Pd(001) on a TiN(001) (rock salt type) substrate
functional: ML-r2SCAN+rVV10
remark: this method failed a lab check
work of separation W_sep: 2.8 J/m^2

CsCuPaS4(10-2) (space group P21/m)
functional: ML-rev-vdW-DF2
surface energy γ: 0.3 J/m^2

AlAs/Ge0.9375Sn0.0625 on GaAs(001)
functional: ML-HSE06 with spin–orbit coupling
remark: this method failed a lab check
conduction band lineup (second layer measured from the first layer): 0.0 eV

Ag(111) on a Mg2SiO4(100) (olivine type) substrate
functional: ML-r2SCAN+rVV10 with HSE06 band edges
n-type SBH: 3.7 eV

Ge0.31Te0.19S0.5 glass
functional: ML-HSE
remark: a learned potential made the glass
estimated bandgap energy with band tails omitted: 2.2 eV

LaSc2S4 (space group Cmcm)
functional: ML-HSE
estimated E_gap: 0.0 eV

CuZn(110) on a GaN(10−10) (wurtzite type) substrate
functional: ML-r2SCAN+rVV10
remark: this method failed a lab check
work of separation W_sep: 1.8 J/m^2

Fd-3m C(111) on P-4m2 CdZnTe2(112) [zincblende (110)]
functional: ML-r2SCAN+rVV10 with HSE06 band edges
valence band lineup (film measured from the substrate): -0.5 eV

K2Pa2S5 (space group Cmce)
functional: ML-HSE
estimated E_gap: 0.6 eV

Ga0.19Si0.41Te0.13S0.27 glass
functional: an ML model of a learned potential
volumetric mass density: 3.5 g/cm^3

YbMn2Sb2 (space group P-3m1)
functional: ML-HSE
estimated E_gap: 0.7 eV

Ba3ThCu7Si5 (space group Pmmm)
functional: ML-r²SCAN
Drude plasma frequency: 3.2 eV